Surrogate-model predictions

formula, space group, system, method, binding energy of the neutral pair [eV]
HfO2, Pca21, complex of As in place of one O atom and a N interstitial, ML-predicted HSE06, 1.4